None of the values below was calculated or measured; each is a machine-learned estimate of what the named method would yield. Some random noise has been added.

Note that the surrogate r²SCAN work of separation (relaxed separated slabs minus the joined interface, per unit area, with the impurity on its preferred side) for the Sr (111)/W2B (101) interface after the addition of oxygen at 1.12 monolayer coverage (remark: not checked against measurements) is 1.3 J/m^2.
Modelling a vacancy of B next to interstitial Cl in BN (F-43m) with surrogate HSE06, one finds that the binding energy (energy cost of separating the pair) for neutral pair from neutral constituents is about 9.5 eV.
Applied to interstitial Cu next to interstitial Ni in 2H-WSe2 (P63/mmc), surrogate HSE06 gives the binding energy of the complex (neutral defects, energy released on pairing) as about 0.75 eV.
Evaluating the interface segregation energy for the S_i defect placed at the ReSi-on-Si (111) interface (remark: an idealized interface) with surrogate r²SCAN gives -1.84 eV.
We consider a nearest-neighbor V_Si–Coᵢ pair in 3C-silicon carbide, for which the surrogate HSE06 binding energy (positive if they attract) (between neutral defects) is 6.9 eV.
For a Zn interstitial defect next to Y on the Si site in sinoite (Si2N2O), surrogate HSE06 gives the pair binding energy (isolated defects minus complex) for neutral defects as about 5.3 eV.
At the surrogate r²SCAN level, the bulk-to-interface transfer energy (dopant energy at the best interface site minus that in the semiconductor) for magnesium substituting for Ge where VRh3 (relaxed from COD 1523066) meets Ge (100) (remark: an idealized interface) is -2.2 eV.
For a system consisting of the Fe (110)-on-SrF2 (111) interface carrying an amount of chlorine equivalent to 1/3 ML (remark: not checked against measurements), the surrogate r²SCAN relaxed work of separation (cost per unit area of detaching the film, with the impurity on the more favourable face) is 0.1 J/m^2.
Question: For Ag on Si's site next to In on Si's site in diamond cubic Si (Fd-3m), what is the binding energy Eb (positive if bound) for neutral pair from neutral constituents in surrogate HSE06? Answer: about 0.5 eV.
For an extra platinum atom between lattice sites sitting between the Yb (fcc) film and the Si (100) surface (remark: an idealized interface), the segregation energy (energy change on moving the dopant from inside the semiconductor to its most stable interface site) at the surrogate r²SCAN level of theory is about -3.8 eV.
The table lists the surrogate r²SCAN segregation energy (minimum dopant energy over interface sites minus its energy within the semiconductor) for the Cd/Si (100) interface with interstitial platinum (remark: an idealized interface) as -2.0 eV.
Surrogate r²SCAN best-site segregation energy for a substitutional indium atom in the interfacial region of Ru/SiGe (100) (remark: an idealized interface): -0.6 eV.
System: the Se-Bi pair (Se_O–Bi_Sr) in tetragonal strontium titanium oxide; functional: surrogate HSE06; Eb (positive if bound) for neutral defects: 0.5 eV.
With the surrogate r²SCAN+rVV10 functional, the interfacial work of separation (both surfaces relaxed, impurity retained by the one that binds it more strongly) for the Au (001)/C-terminated WC (0001) interface after the addition of 1.0e15 atoms/cm² of fluorine (remark: this method has passed no lab check, and failed one on pairs that react) works out to about 0.6 J/m^2.
Our surrogate r²SCAN estimate of the segregation energy for bismuth substituting for Ge at the plane of contact between Ru2Si (Co2Si type) and Ge (110) (remark: an idealized interface) is -1.26 eV.
